{"compound": "HgZn3Se4", "space_group": "P-43m, #215", "method": "ML-r²SCAN+rVV10", "mean linear thermal expansion at 300 K [ppm/K]": 6.7}
{"compound": "Lu2Si2O7", "space_group": "C2/m", "method": "ML-r2SCAN meta-GGA", "mean linear thermal expansion at 300 K [ppm/K]": 1.7}
{"compound": "Y4Al2N", "space_group": "I4/mmm, #139", "method": "ML-r²SCAN, quasi-harmonic to first order", "mean linear thermal expansion at 300 K by r2SCAN [10⁻⁶/K]": 10.2}
{"compound": "Y2Mg7InP2Rh5", "space_group": "I4mm, #107", "method": "ML-r²SCAN, quasi-harmonic to first order", "mean linear thermal expansion at 300 K by r2SCAN [10⁻⁶/K]": 12.8}
{"compound": "TiTaN", "space_group": "P2_1/m, #11", "method": "ML-r2SCAN meta-GGA", "mean linear thermal expansion at 300 K [ppm/K]": 5.6}
{"compound": "La3AlSe6", "space_group": "Cmc2_1, #36", "method": "ML-r²SCAN, quasi-harmonic to first order", "mean linear thermal expansion at 300 K by r2SCAN [10⁻⁶/K]": 10.7}
{"compound": "SrCaO2", "space_group": "R-3m, #166", "method": "ML-r²SCAN, quasi-harmonic to first order", "mean linear thermal expansion at 300 K by r2SCAN [10⁻⁶/K]": 12.6}
{"compound": "SnZrO3", "space_group": "Pbam, #55", "method": "ML-r2SCAN meta-GGA", "mean linear thermal expansion at 300 K [ppm/K]": 6.8}
{"compound": "HfZrTi2O8", "space_group": "I4_1/amd, #141", "method": "ML-r²SCAN, quasi-harmonic to first order", "mean linear thermal expansion at 300 K by r2SCAN [10⁻⁶/K]": 4.8}
{"compound": "BaMg2Si2O7", "space_group": "C2/c", "method": "ML-r²SCAN, quasi-harmonic to first order", "mean linear thermal expansion at 300 K by r2SCAN [10⁻⁶/K]": 10.7}
{"compound": "Na4ZnP2", "space_group": "I212121", "method": "ML-r²SCAN+rVV10, quasi-harmonic to first order", "mean linear thermal expansion at 300 K by r2SCAN [10⁻⁶/K]": 27.9}
{"compound": "Hf3Si2", "space_group": "P4/mbm, #127", "method": "ML-r2SCAN meta-GGA", "mean linear thermal expansion at 300 K [ppm/K]": 7.0}